amorphous Zn8Te84Se8 / ML-r2SCAN with HSE06's shift (remark: a learned potential made the glass; this method failed a lab check) / estimated Tauc-plot optical bandgap: 0.56 eV
K2RbLuCl6 in Imm2, No. 44 / ML-r2SCAN+rVV10 / me*: 0.66 m_e
amorphous Al62B38 oxide / ML-r2SCAN+rVV10 (remark: a learned potential made the glass) / elastic modulus: 111 GPa
Ti12V3Cr2Bi2Sb in P4/mmm, No. 123, (110) face / ML-DFT-r2SCAN / work function Φ: 4.04 eV
SrHf0.75Zr0.25O3/BaZrO3 on a (001) PbHfO3 substrate / an ML model of a dielectric-dependent hybrid with spin–orbit coupling (remark: this method failed a lab check) / band offset VBM(SrZr0.25Hf0.75O3) − VBM(BaZrO3): -0.13 eV
Nb(110) on GeO2(0001) (quartz structure) / ML-r2SCAN+rVV10 (remark: this method failed a lab check) / ideal work of separation (W_sep): 3.14 J m-2
LaTiO3Br in C2/m, No. 12 / ML-DFT-r2SCAN / mean κ_lat at 300 K with no phonon–isotope scattering (r2SCAN phonon BTE): 2.36 W/mK
Ga2SiO5 in P-42_1c, No. 114 / ML-DFT-r2SCAN / ΔHf: -2.36 eV atom⁻¹
interface between crystalline Ni3Al and Al2O3, interfacial oxygen 2 nm⁻² / ML-DFT-r2SCAN (remark: a learned potential made the glass) / unrelaxed W_sep: 2.05 J m-2
LiNi2B2 in P4/mbm, (201) surface / ML-RPBE / energy of hydrogen adsorption with the revised Perdew–Burke–Ernzerhof (RPBE) functional: -0.44 eV
Ag2BeSnSe2S2 in Pc, No. 7, (010) face / an ML model of the study of adsorption in HSE06 (starting from r2SCAN+rVV10's structures) / oxygen adsorption energy calculated with the HSE06 hybrid functional: 1.64 eV
interface between NiTa and HfO2, interfacial oxygen 4.5 nm⁻² / ML-DFT-r2SCAN (remark: a learned potential made the glass; this method failed a lab check) / effective work function (EWF): 4.21 eV